Neural-network predictions for known or invented materials (not simulated directly):

- YMgCu<sub>4</sub>Ga<sub>2</sub> (space group P3m1, No. 156): ML-DFT-r2SCAN sunlight absorbed by an opaque piece 34.5 %
- Zr<sub>2</sub>Rh<sub>4</sub>TeGa (space group P4/mmm, No. 123): ML-DFT-r2SCAN elastic constant (C66) 52.9 GPa